Estimates, from a fitted model

# ML-estimated lattice thermal conductivity [W/mK]; ML-estimated Debye temperature [K]; ML-estimated coefficient of thermal conductivity [W/(m K)]; ML-estimated volume modulus [GPa]; ML-estimated linear thermal expansion coefficient [ppm/°C]
YGe3BTe3Se3: 0.82 190 0.73 34 14
LuRuSb: 4.63 262 12.9 130 10
LiCd3InS5: 5.1 234 3.55 51 6.5
Ca5Al2Bi6: 1.07 177 1.04 40 17
Li0.085Nd0.765Fe4Sb12: 1.19 301 1.54 90 13
HfCrBi: 4.60 222 3.69 80 12
FeMn3: 13.3 426 12.8 120 16
ZnCoP: 4.46 427 7.7 130 12
FeSb1.7V0.3Te: 1.82 241 1.71 62 13
Ho2MnCd5Te9: 0.99 166 0.92 39 10
Cu0.01Bi2Te2.81Se0.19: 0.77 158 1.04 36 16
CuGa0.1In0.9Se2 (space group I-42d): 4.01 226 3.89 57 9
Sb2Tb2Yb: 2.84 206 4.27 64 12
Y2Be4Zn4Ge4B: 5.6 447 12.0 100 13
CaAu0.49Cu0.51As: 1.67 261 1.94 64 16
Sm0.1Sb1.9S3: 0.87 216 0.94 29 18